Predictions of a model fitted to DFT (not simulated directly):

ML-r2SCAN gives a dilute Y solute in W [Im-3m] an enthalpy of dissolution of the solute from its elemental form of 2.49 eV.

ML-HSE06 gives BaNiGdF$_7$ [Cc] an estimated bandgap of 6.68 eV.

ML-r2SCAN gives Tl2HgSnTe3Se [Cm, No. 8] a κ$_L$ (avg., isotopically pure, 300 K, r2SCAN-BTE) of 0.282 W/(m·K).

ML-r2SCAN+rVV10 gives amorphous Hf66Sn34 oxynitride with 85% N (remark: a learned potential made the glass) an elastic modulus of 142 GPa.

ML-HSE06 with spin–orbit coupling predicts that the MgSTe (Te content 12.5%)/Al$_{0.625}$Ga$_{0.375}$As$_{0.3125}$Sb$_{0.6875}$ heterojunction, strained to AlSb (001) (remark: this method failed a lab check) has a valence-band offset (MgS$_{0.875}$Te$_{0.125}$ minus Al$_{0.625}$Ga$_{0.375}$As$_{0.3125}$Sb$_{0.6875}$) of -1.71 eV.

ML-r2SCAN+rVV10 gives monolayer SnO on Pt(110) an unrelaxed work of separation W$_{sep}$ of 2.98 J m⁻².

ML-r2SCAN+U gives Fe$_3$CrTi$_2$(BaO$_4$)$_6$ [R3] an estimated bandgap of 1.00 eV.

ML-r2SCAN+rVV10 with HSE06 band edges gives I-42d AgAlS2(101) on P4/nmm WO3(001) a valence-band offset (AgAlS$_2$ minus WO$_3$) of 1.69 eV.

ML-r2SCAN+rVV10 with HSE06 band edges gives the fcc Cu (100)/tetragonal InGaP$_2$ (100) [zincblende (110)] interface (remark: this method failed a lab check) an n-type barrier height of 0.86 eV.

ML-r2SCAN predicts that a-ZrO$_2$ with a Bi$_3$Y overlayer (remark: a learned potential made the glass; this method failed a lab check) has an effective workfunction Φ$_{eff}$ of 3.78 eV.

ML-r2SCAN predicts that Hf$_3$Ta$_2$ [R$\bar{3}$m] has a ΔH$_f$ of 0.13 eV/atom.

an ML model of a learned potential predicts that amorphous aluminum magnesium silicon oxide (Mg/(Al+Mg+Si) = 0.17, Si/(Al+Mg+Si) = 0.11) has a volumetric mass density of 2.82 g/cm³.

ML-r2SCAN and r2SCAN+rVV10 predicts that Rb4Na4Te3Se [P63/mmc] has an electronic contribution to the dielectric constant of 3.89.

ML-r2SCAN gives a (010)-oriented surface of Os$_2$Ni [Cmcm] a WF of 5.04 eV.

ML-r2SCAN predicts that a dilute W impurity in cobalt (Co) [I4/mmm] has an enthalpy of dissolution of the solute from its elemental form of 0.53 eV.

ML-r2SCAN+rVV10 with HSE06 band edges gives zircon-structured ZrSiO$_4$ (100) covered by Sc (0001) an n-type barrier height of 1.35 eV.